# Estimates from a network trained on simulations for materials that may not exist (not first-principles results)

MnAl3Ge in Cmcm, No. 63 by ML-r2SCAN => plasma frequency ωp 3.20 eV
YGa10Fe12Ni10Pd4 in P-42m by ML-r2SCAN => plasma frequency ωp 4.11 eV
Ti13Mn5NbRh3 in Pmmn, No. 59 by ML-r2SCAN => plasma frequency ωp 2.44 eV
Pd5SbSe in P4/mmm, No. 123 by ML-r2SCAN => plasma frequency ωp 4.34 eV
Ti2Cr4AsSN in P4/mmm by ML-r2SCAN => plasma frequency ωp 2.63 eV
ZrZn2GaAsPd in P4/mmm by ML-r2SCAN => plasma frequency ωp 4.22 eV
MnIrSi in Pnma by ML-r2SCAN => plasma frequency ωp 2.22 eV
Al24Ir2Ru3Pt4Rh6 in Cmmm, No. 65 by ML-r2SCAN => plasma frequency ωp 3.90 eV
MnGaGe in R-3m, No. 166 by ML-r2SCAN => plasma frequency ωp 4.43 eV
Ta4Ir2N in Fd-3m, No. 227 by ML-r2SCAN, from the Fermi surface => direction-averaged plasma frequency 2.16 eV
Sc10GaNi4Ru3 in P-42m, No. 111 by ML-r2SCAN => plasma frequency ωp 2.65 eV
Li4GaIn3 in Pmm2, No. 25 by ML-r2SCAN, from the Fermi surface => direction-averaged plasma frequency 5.24 eV
LuNiAgP2 in P4/nmm by ML-r2SCAN => plasma frequency ωp 3.57 eV
CaPb7 in Fm-3m, No. 225 by ML-r2SCAN => plasma frequency ωp 5.49 eV
MnAl3Cu in C2, No. 5 by ML-r2SCAN => plasma frequency ωp 2.67 eV
Sr14Mn5Al9Cd7Si17 in I4mm by ML-r2SCAN => plasma frequency ωp 1.82 eV
Ba3Pt4Sb2Al2 in P-3m1, No. 164 by ML-r2SCAN => plasma frequency ωp 3.89 eV
SrMgPt10Sb2 in R-3, No. 148 by ML-r2SCAN => plasma frequency ωp 2.64 eV
Au3GeBi2 in Imm2, No. 44 by ML-r2SCAN => plasma frequency ωp 5.95 eV
MgIrZn in Imma, No. 74 by ML-r2SCAN => plasma frequency ωp 4.63 eV
Zr2ZnGe in P2_1/m, No. 11 by ML-r2SCAN => plasma frequency ωp 3.88 eV
Sr3Rh8S6 in Fmmm by ML-r2SCAN => plasma frequency ωp 2.21 eV
Ca4LaRu7 in Fd-3m, No. 227 by ML-r2SCAN => plasma frequency ωp 3.44 eV
ScFe9Ag2 in P4/mmm, No. 123 by ML-r2SCAN => plasma frequency ωp 4.42 eV